Predictions of a model fitted to DFT for real and hypothetical materials (not simulated directly):

At the ML-HSE06 on a learned potential's paths level, vacancy-mediated cadmium self-diffusion in rhombohedral Cd<sub>2</sub>GeO<sub>4</sub> (cadmium orthogermanate) (space group R-3) (ion charge: 2, path: the easiest) shows an E<sub>m</sub> of 0.7 eV.
According to ML-r²SCAN on a learned potential's paths, O<sub>i</sub> diffusion in tetragonal Dy<sub>2</sub>Ba<sub>3</sub>O<sub>6</sub> (space group I4/mmm) (ion charge: 2, path: the easiest) has an E<sub>m</sub> of 1.1 eV.
At the ML-r²SCAN on a learned potential's paths level, vacancy-mediated germanium self-diffusion in orthorhombic Nb<sub>7</sub>Ge<sub>8</sub>BiO<sub>32</sub> (space group Pna2<sub>1</sub>) (ion charge: 2, path: the easiest) shows an E<sub>m</sub> of 1.8 eV.
At the ML-r²SCAN on a learned potential's paths level, vacancy-mediated antimony self-diffusion in orthorhombic Sb<sub>6</sub>Si<sub>5</sub> (space group Ibam) (path: the easiest) shows an E<sub>m</sub> of 0.8 eV.